A tungsten-on-gallium antisite defect in hexagonal WGaS4 (P-6m2) (in the growth limit that most favours this defect) was studied in ML-r2SCAN+rVV10 with HSE06 band edges (remark: further charges may be stable), where its formation energy with Fermi level in mid gap equals 2.27 eV.
Within ML-r2SCAN with HSE06 band edges, magnesium-site lithium in γ-magnesium orthogermanate (in the growth limit that most favours this defect) (remark: further charges may be stable) is found to have a formation energy with Fermi level in mid gap of 0.78 eV.
Within an ML model of the study of a defect (r2SCAN, against HSE06's band edges), aluminum-site magnesium in orthorhombic InAl2P3 (Cmc2_1) (remark: further charges may be stable) is found to have a defect's formation energy in mid-gap, under the growth that favours it of 0.42 eV.
A zinc-site vacancy in tetragonal ordered ZnSn0.5Ge0.5P2 (I-4) (in the growth limit that most favours this defect) was studied in ML-r2SCAN+rVV10 with HSE06 band edges (remark: further charges may be stable), where its formation energy with Fermi level in mid gap equals 1.68 eV.